Machine-learning estimates, not calculations

| Crystal | Space group | System | Theory | Remark | Result |
|---|---|---|---|---|---|
| sinoite (disilicon dinitride oxide) | - | complex of P replacing O and Se replacing O | ML-estimated hybrid DFT (HSE06) | shallow levels aren't counted | (0/1−) defect level below the bottom of the conduction band 3.86 eV |
| corundum (alumina) | - | complex of F replacing O and Li replacing Al | estimated hybrid DFT (HSE06) | shallow levels aren't counted | (0/1−) defect level below the bottom of the conduction band 6.97 eV |
| cubic boron nitride | - | complex of F replacing N and Ta replacing B | ML-estimated hybrid DFT (HSE06) | shallow levels aren't counted | (1+/0) defect level below the bottom of the conduction band 2.17 eV |
| α-quartz silica | P3_221, no. 154 | complex of an interstitial Cu atom and an O interstitial | surrogate hybrid DFT (HSE06) | shallow levels aren't counted | (1+/0) defect level below the bottom of the conduction band 4.93 eV |
| zinc-blende gallium arsenide | F-43m, no. 216 | complex of K replacing Ga and an interstitial Ni atom | ML-predicted hybrid DFT (HSE06) | shallow levels aren't counted | (1+/0) defect level below the bottom of the conduction band 1.28 eV |
| silicon-I | - | complex of an interstitial Co atom and an interstitial O atom | ML-predicted hybrid DFT (HSE06) | shallow levels aren't counted | (1+/0) defect level below the bottom of the conduction band 0.03 eV |
| monoclinic gallium oxide | - | complex of Al replacing Ga and Cd replacing Ga | ML-predicted hybrid DFT (HSE06) | shallow levels aren't counted | (1+/0) defect level below the bottom of the conduction band 3.6 eV |
| HfSiO4 | I41/amd | La on Hf's site next to a vacancy of Hf | surrogate hybrid DFT (HSE06) | shallow levels aren't counted | (1+/0) defect level below the bottom of the conduction band 6.51 eV |
| HfZrO4 | Pc | Lu on Hf's site next to a vacancy of O, an ordered alloy | surrogate hybrid DFT (HSE06) | shallow levels aren't counted | (1−/3−) defect level below the bottom of the conduction band 0.29 eV |
| diamond-cubic Ge | Fd-3m | S on Ge's site next to interstitial O | ML-predicted hybrid DFT (HSE06) | shallow levels aren't counted | (2+/1+) defect level below the bottom of the conduction band 0.47 eV |
| alpha-tin monoxide | - | complex of Ga replacing Sn and Si replacing Sn | ML-predicted hybrid DFT (HSE06) | shallow levels aren't counted | (0/1−) defect level below the bottom of the conduction band 0.33 eV |
| 2H-molybdenum disulfide | P6_3/mmc, no. 194 | complex of Ag replacing Mo and Cl replacing S | ML-hybrid DFT (HSE06) | shallow levels aren't counted | (0/1−) defect level below the bottom of the conduction band 0.97 eV |
| ceria (CeO2) | Fm-3m | Se on O's site next to interstitial Na | ML-predicted hybrid DFT (HSE06) | shallow levels aren't counted | (5+/3+) defect level below the bottom of the conduction band 2.69 eV |
| 4H-SiC | P63mc | Ba on Si's site next to interstitial F | surrogate hybrid DFT (HSE06) | shallow levels aren't counted | (1+/1−) defect level below the bottom of the conduction band 1.96 eV |
| 2H-tungsten disulfide | - | complex of Ba replacing W and a vacant S site | ML-hybrid DFT (HSE06) | shallow levels aren't counted | (0/1−) defect level below the bottom of the conduction band 0.76 eV |
| zinc-blende GaP | F-43m | Se on P's site next to Zr on Ga's site | estimated hybrid DFT (HSE06) | shallow levels aren't counted | (2+/1+) defect level below the bottom of the conduction band 1.01 eV |
| m-zirconia | - | complex of Sn replacing Zr and an interstitial Cr atom | estimated hybrid DFT (HSE06) | shallow levels aren't counted | (1+/0) defect level below the bottom of the conduction band 1.43 eV |
| monoclinic HfO2 | P21/c | Nb on Hf's site next to Zr on Hf's site | ML-estimated hybrid DFT (HSE06) | shallow levels aren't counted | (1+/0) defect level below the bottom of the conduction band 1.94 eV |
| ZB indium phosphide | - | complex of B replacing In and F replacing P | ML-hybrid DFT (HSE06) | shallow levels aren't counted | (2+/0) defect level below the bottom of the conduction band 0.37 eV |
| wurtzite zinc oxide | - | complex of an interstitial C atom and a Zn interstitial | ML-predicted hybrid DFT (HSE06) | shallow levels aren't counted | (3+/2+) defect level below the bottom of the conduction band 2.14 eV |
| bixbyite scandium oxide | - | complex of a vacant O site and an interstitial Fe atom | ML-predicted hybrid DFT (HSE06) | shallow levels aren't counted | (1+/0) defect level below the bottom of the conduction band 1.37 eV |
| IGZO (InGaZnO4) | P2/m, no. 10 | complex of Al replacing Ga and Li replacing Ga, an ordered alloy | surrogate hybrid DFT (HSE06) | shallow levels aren't counted | (0/1−) defect level below the bottom of the conduction band 2.22 eV |
| alpha-gallium nitride | - | complex of Cd replacing Ga and Nb replacing Ga | ML-hybrid DFT (HSE06) | shallow levels aren't counted | (1+/0) defect level below the bottom of the conduction band 0.66 eV |
| rhombohedral lanthanum aluminate | R-3c, no. 167 | complex of Zr replacing Al and an interstitial C atom | estimated hybrid DFT (HSE06) | shallow levels aren't counted | (2+/1+) defect level below the bottom of the conduction band 2.6 eV |
| rutile tin dioxide | P4_2/mnm, no. 136 | complex of B replacing Sn and Si replacing Sn | ML-predicted hybrid DFT (HSE06) | shallow levels aren't counted | (1+/0) defect level below the bottom of the conduction band 2.08 eV |
| wurtzite beryllium oxide | - | complex of Fe replacing Be and Hf replacing Be | surrogate hybrid DFT (HSE06) | shallow levels aren't counted | (3+/2+) defect level below the bottom of the conduction band 7.69 eV |